A fitted model's guesses for materials that may not exist (not simulated directly)

With ML-r2SCAN+rVV10, we obtain for rhombohedral K2LiLaBr6 (R3) a hole effective mass in the ab plane of 6.6 mₑ.
Calculations on tetragonal MgP2 (P4_12_12) with ML-HSE yield a sub-bandgap reflectance of 0.191.